# Estimates from a network trained on simulations (not first-principles results)

ML-r²SCAN+rVV10 and r²SCAN gives Na2MgSiTe4 (I-42m) a frequency of the highest polar LO mode of 358 cm⁻¹.

ML-DFT (r2SCAN) predicts that lanthana (La2O3) (P-3m1) has a frequency of the highest polar LO mode of 545 cm⁻¹.

ML-DFT (r2SCAN) gives Ba2LaSbO6 (R-3) a frequency of the highest polar LO mode of 679 cm⁻¹.

ML-r²SCAN and r²SCAN+rVV10 predicts that BN2 (P2_1/c) has a frequency of the highest polar LO mode of 1680 cm⁻¹.

ML-r²SCAN+U and HSE06 gives NaMnAs2O7 (C2) a frequency of the highest polar LO mode of 977 cm⁻¹.

ML-DFT (r2SCAN) gives PbV2O6 (C2/m) a frequency of the highest polar LO mode of 1019 cm⁻¹.

ML-r²SCAN and r²SCAN+rVV10 gives CaSb2Te4 (R-3m) a frequency of the highest polar LO mode of 218 cm⁻¹.

ML-r²SCAN and r²SCAN+rVV10 gives Rb2Al2P2S9 (R3m) a frequency of the highest polar LO mode of 620 cm⁻¹.